Throughout this document, values are a machine-learned model's estimates of what the named functional would produce, not calculations or measurements. Some random noise has been added.

The entry for a vacancy of W next to In on W's site in 2H-WSe2 (P63/mmc) records the ML-HSE06 binding energy (neutral defects, energy released on pairing) as -0.07 eV.
The ML-r2SCAN interfacial work of separation for the Ag (111)/Si-ended V3Si (111) junction incorporating a sheet density of 1.1e15 S atoms per cm² (remark: not checked against measurements) is 0.4 J m-2.
What does ML-HSE06 give for the neutral-state binding energy of a single Si atom replacing Te next to the Ag adatom in monolayer MoTe2? about 1.85 eV.
Density functional theory with ML-HSE06 puts the binding energy E_b for neutral defects (energy released on pairing) for the Cd–Co complex (Cd_Si–Coᵢ) in zinc-blende GeSi (compositionally ordered alloy) at 1.4 eV.
Next is Hf-ended HfB2 (0001) coated with Sb (0001), with 9.8e14 atoms/cm² of Al at the boundary (remark: this method has passed no lab check, and failed one on pairs that react), where ML-r²SCAN+rVV10 puts the impurity-modified work of separation at 1.2 J m-2.
As for one S atom in place of a host Ge atom at the interface between NiB and Ge (110) (remark: an idealized interface), the energy of segregation (dopant at the optimal interface site minus dopant in the semiconductor) with ML-r2SCAN comes out at -2.39 eV.
